Estimates for ideal, clean interfaces

- Zn(0001) in contact with polar orthorhombic hafnia-structured HfO2(210): ML-predicted r2SCAN+rVV10 (remark: this method failed a lab check: a work of adhesion's change between two substrates) work of separation 0.83 J m⁻²
- cubic SrTe(100) with a W(110) (Im-3m) overlayer: ML-predicted r2SCAN+rVV10 (remark: this method failed a lab check: work of separation) work of separation 1.2 J m⁻²
- rhombohedral CaSnO3(01-12) with a tetragonal CaCrO4(100) overlayer: ML-predicted r2SCAN+rVV10 work of separation 0.56 J m⁻²
- orthorhombic ZrGe2(001) with a hexagonal Co(10-10) overlayer: ML-predicted r2SCAN+rVV10 work of separation 3.29 J m⁻²
- P63/mmc Ti(0001) on Fm-3m BaO(100): ML-predicted r2SCAN+rVV10 (remark: this method failed a lab check: work of separation) work of separation 1.52 J m⁻²
- Ba(110) on HfSiO4(101) (zircon structure): ML-predicted r2SCAN+rVV10 (remark: this method failed a lab check: a work of adhesion's change between two substrates) work of separation 1.39 J m⁻²
- Pnma Ni2Ge(001) on Fd-3m YNi2(100): ML-predicted r2SCAN+rVV10 work of separation 3.65 J m⁻²
- Pmmn Cu3Al(100) on I4/mcm Mo5Si3(110): ML-predicted r2SCAN+rVV10 work of separation 3.48 J m⁻²
- rhombohedral B13C2(01-12) with a rhombohedral PdCoO2(0001) overlayer: ML-predicted r2SCAN+rVV10 work of separation 4.82 J m⁻²
- tetragonal CrO2(100) with a tetragonal Y2BiO2(103) overlayer: ML-predicted r2SCAN+rVV10 work of separation 2.12 J m⁻²
- tetragonal WO3(001) with a cubic TbN(100) overlayer: ML-predicted r2SCAN+rVV10 work of separation 1 J m⁻²
- Pm-3m Ba3SnO(110) on Fm-3m NaCl(100): ML-predicted r2SCAN+rVV10 (remark: this method failed a lab check: work of separation) work of separation 0.29 J m⁻²